Estimates, from a fitted model

For each compound: ML-estimated bandgap [electron volts]; ML-estimated formation enthalpy [eV per atom]; ML-estimated high-frequency dielectric constant; ML-estimated hardness [GPa]
ScCuGeSe4 (I-4): 1.2 -0.8 8.4 2.7
GdZnAsSe0.8O0.2: 1.4 -1.4 10.0 3.7
Ca3MoN4: 2.7 -1.1 5.1 6.1
AgBi2Te3I: 0.42 -0.24 19.4 0.74
K0.5Cs0.5F: 10.0 -2.9 2.08 0.40
LiIn0.8Al0.2W2O8 (C2/c): 4.0 -2.3 4.31 6.0
SrGeZnS4: 3.4 -1.2 4.91 2.9
Ba0.82Hg0.18Te: 2.0 -1.7 6.6 1.2